A fitted model's guesses for materials that may not exist.

Calculations on monoclinic YKSiS4 in P21 with ML-DFT-r2SCAN yield a hole mass of 1.4 m_e.
With ML-r2SCAN with HSE06's shift, we obtain for indium-arsenic-selenium glass (47 at.% In, 24 at.% As and 29 at.% Se) (remark: a learned potential made the glass; this method failed a lab check) a predicted Tauc gap of 0.6 eV.
With ML-r2SCAN+rVV10 with HSE06 band edges, we obtain for the ZnV2O6(001)/Ge(111) heterojunction a valence offset (film less substrate) of -2.9 eV.
Calculations on the RuO2/Si(111) metal-semiconductor junction, with H segregated at the interface with ML-DFT-r2SCAN yield an interface energy of -4.9 J/m².